Machine-learning estimates (not calculations)

Task: estimate the ML-r²SCAN + spin-orbit coupling result for BeMgO$_{2}$ (Pna2$_{1}$, No. 33).
Answer: spin-orbit-induced spin splitting in the conduction band 0 meV

Task: estimate the ML-r²SCAN+rVV10 shifted to the HSE06 gap result for rhombohedral AlO$_{3}$Pr.
Answer: photon energy at which the direct absorption coefficient reaches 1 μm⁻¹ 6.1 eV